Estimates for ideal, clean interfaces

When BaHBr(001) on Cu2CdSnTe4(001) is calculated with ML-estimated r2SCAN+rVV10, the W_sep is 0.34 J m-2. We ran ML-estimated r2SCAN+rVV10 on CaMg2Bi2(10-11) on BeO(11-20) and found that its W_sep is 0.39 J m-2. We ran ML-estimated r2SCAN+rVV10 on Zr(0001) on Pd5B2(100) and found that its W_sep is 4.12 J m-2. When Pm-3m YZn(111) on C2/c CaGa4O7(20-1) is calculated with ML-estimated r2SCAN+rVV10 (remark: this method failed a lab check: work of separation), the W_sep is 3.27 J m-2.